These calculated values have been blurred a little, so none is exact

Task: estimate the approximate HSE06 result for La on Hf's site next to Zr on Hf's site in monoclinic HfO2 (P21/c).
Answer: (0/−) CTL above the VBM 1.06 eV

Q: What does approximate r2SCAN give for Ge migration by the vacancy mechanism in SiC (F-43m) (3C, on Si's site, paired with a vacancy of Si, charge -1, unpaired electrons: 3) (remark: If the spin changes on the way, to 1 unpaired electrons, the barrier in r2SCAN could be as low as 3.52 eV; If the spin changes on the way, to 1 unpaired electrons, the barrier in HSE06 could be as low as 3.47 eV)?
A: The migration barrier for 3D percolation is 3.56 eV.